half-Heusler ZrRhSb, Ni_Sb defect | ML-r2SCAN with HSE06 band edges (remark: further charges may be stable) | (−/0) level relative to the valence band maximum 0.35 eV
Ba2In2(B2O5)(BO3)2 (C2/c), Mg on In's site | ML-r2SCAN with HSE06 band edges (remark: further charges may be stable) | (−/0) level relative to the valence band maximum 1.51 eV
AgGaO2 (R-3m), Cr on Ga's site | ML-hybrid DFT (HSE06) (remark: further charges may be stable) | (−/0) level relative to the valence band maximum 2.49 eV
Ge2SiSe4 (P2_1/c), v_Se defect | ML-hybrid DFT (HSE06) (remark: further charges may be stable) | (−/0) level relative to the valence band maximum 1.57 eV
RaSrAg2Bi2F14 (I-4), F_i defect | ML-r2SCAN with HSE06 band edges (remark: further charges may be stable) | (−/0) level relative to the valence band maximum 1.12 eV
Mg2Cd3TeS4 (I-4m2), N_S defect | ML-r2SCAN+rVV10 with HSE06 band edges (remark: further charges may be stable) | (−/0) level relative to the valence band maximum 0.24 eV
germanium disulfide (I-42d), Br_S defect | ML-hybrid DFT (HSE06) (remark: further charges may be stable) | (−/0) level relative to the valence band maximum 2.26 eV
Mg3BeTe4 (P-43m), Ni_Mg defect | ML-r2SCAN+rVV10 with HSE06 band edges (remark: further charges may be stable) | (−/0) level relative to the valence band maximum 1.79 eV
HgPt35S36 (Pmmm), v_Hg defect | ML-DD-RSH-CAM (remark: further charges may be stable) | (−/0) level relative to the valence band maximum 0.21 eV
Ba3Ga4O9 (P-1), Ba_i defect | ML-DD-RSH-CAM (remark: further charges may be stable) | (−/0) level relative to the valence band maximum 6.38 eV
GeAsSe (Pnna), Br_Se defect | ML-hybrid DFT (HSE06) (remark: further charges may be stable) | (−/0) level relative to the valence band maximum 1.63 eV
Ag2ZnGeSe2S2 (Pmn21), Cr on Zn's site | ML-DD-RSH-CAM (remark: further charges may be stable) | (−/0) level relative to the valence band maximum 1.60 eV
BeZnGe2As4 (I-4), Li on Be's site | ML-hybrid DFT (HSE06) (remark: further charges may be stable) | (−/0) level relative to the valence band maximum 0.03 eV
strontium metasilicate (C2/c), v_Sr defect | ML-hybrid DFT (HSE06) (remark: further charges may be stable) | (−/0) level relative to the valence band maximum 1.06 eV
HgAu4Ge2S7 (Cc), Au vacancy | ML-r2SCAN+rVV10 with HSE06 band edges (remark: further charges may be stable) | (−/0) level relative to the valence band maximum 0.17 eV
Cu2CdTiS4 (P-42m), Cu vacancy | ML-r2SCAN+rVV10 with HSE06 band edges (remark: further charges may be stable) | (−/0) level relative to the valence band maximum 0.13 eV
gallium(III) selenide (Cc), Mg_Ga defect | ML-hybrid DFT (HSE06) (remark: further charges may be stable) | (−/0) level relative to the valence band maximum 0.35 eV
TlGaS3 (Cmc2_1), S_Ga defect | ML-r2SCAN+rVV10 with HSE06 band edges (remark: further charges may be stable) | (−/0) level relative to the valence band maximum 1.01 eV
Sr2SnO4 (Cmce), Cu on Sr's site | ML-r2SCAN with HSE06 band edges (remark: further charges may be stable) | (−/0) level relative to the valence band maximum 2.77 eV
SrCa2O3 (P-3m1), N_O defect | ML-hybrid DFT (HSE06) (remark: further charges may be stable) | (−/0) level relative to the valence band maximum 2.49 eV
Mg4Ta2O9 (Cccm), N on O's site | ML-hybrid DFT (HSE06) (remark: further charges may be stable) | (−/0) level relative to the valence band maximum 2.12 eV
K2ThSi3O9 (P6_3/m), Th_Si defect | ML-DD-RSH-CAM (remark: further charges may be stable) | (−/0) level relative to the valence band maximum 7.81 eV
Zn2SiO4 (I-42d), N on O's site | ML-r2SCAN with HSE06 band edges (remark: further charges may be stable) | (−/0) level relative to the valence band maximum 3.12 eV